Machine-learning estimates for possibly hypothetical materials (not simulated directly)

ML-r²SCAN gives Zr3SnO8 (space group I-42m) a F_vib including zero-point energy at 50 K of 68.7 meV/atom.